# A fitted model's guesses for materials that may not exist

compound; method; remark; hole barrier from the first layer into the second [eV]
interface of Ga0.75Al0.25P with Ga0.875In0.125P on Al0.25Ga0.75P(001); ML-HSE06 with spin–orbit coupling; this method failed a lab check; -0.22
interface of InP0.4375As0.5625 with In0.4375Al0.5Ga0.0625As0.6875P0.3125 on In0.25Ga0.75As(001); ML-HSE06 with spin–orbit coupling; this method failed a lab check; 0.38
interface of Zn0.125Cd0.875S0.875Te0.125 with In0.5Al0.1875Ga0.3125As on InAs(001); ML-HSE06 with spin–orbit coupling; this method failed a lab check; -0.83
interface of Ga0.625In0.375As with Ga0.25In0.75P on InP(001); ML-HSE06 with spin–orbit coupling; this method failed a lab check; 0.39
Si0.65625Ge0.34375/Si0.625Ge0.375 on Ge(001); ML-HSE06 with spin–orbit coupling; this method failed a lab check; -0.02
interface of GaP0.3125As0.6875 with Ge0.8125Si0.1875 on GaAs(110); ML-HSE06 with spin–orbit coupling; this method failed a lab check; -0.55
ZnS0.5Te0.5/InP on GaSb(001); ML-HSE06 with spin–orbit coupling; this method failed a lab check; 0.03
Al0.75Ga0.25As0.875Sb0.125/In0.0625Al0.125Ga0.8125As on In0.875Al0.125P(001); ML-HSE06 with spin–orbit coupling; this method failed a lab check; -0.22
interface of Ga0.9375In0.0625As with Ge0.125Si0.875 on Si0.875Ge0.125(001); ML-HSE06 with spin–orbit coupling; this method failed a lab check; 0.42
InAs0.75Sb0.25/GaAs on GaSb(001); ML-HSE06 with spin–orbit coupling; this method failed a lab check; -0.04
interface of In0.3125Ga0.6875As0.25P0.75 with In0.125Al0.25Ga0.625As0.3125P0.6875 on GaP(001); ML-HSE06 with spin–orbit coupling; this method failed a lab check; 0.17
interface of GaSb with Ga0.25In0.75As on InP(001); ML-HSE06 with spin–orbit coupling; this method failed a lab check; 0.77